trigonal ZrTe$_{2}$(0001) on tetragonal AlInP$_{2}$(001) [zincblende (100)]
functional: ML-r2SCAN+rVV10 with HSE06 band edges
remark: this method failed a lab check
electron barrier: 2.0 eV

marcasite-type NiSb$_{2}$(010) on cubic CaO(100)
functional: ML-r2SCAN+rVV10 with HSE06 band edges
remark: this method failed a lab check
electron barrier: 3.7 eV

bcc Ta(110) on hexagonal ScAl$_{3}$C$_{3}$(0001)
functional: ML-r2SCAN+rVV10 with HSE06 band edges
remark: this method failed a lab check
electron barrier: 0.4 eV

fcc Al(110) on cubic SnF$_{3}$(100)
functional: ML-r2SCAN+rVV10 with HSE06 band edges
remark: this method failed a lab check
electron barrier: 0.6 eV